Estimated by a model fitted to DFT

surrogate r2SCAN+rVV10 predicts that a film of ScRh₃ (111) (Pm-3m) on HoTl (110) (Pm-3m) has a work of separation of 3.26 J/m².
surrogate r2SCAN+rVV10 predicts that a film of Pt (100) (Fm-3m) on NiSi (001) (Pnma) has a work of separation of 4.87 J/m².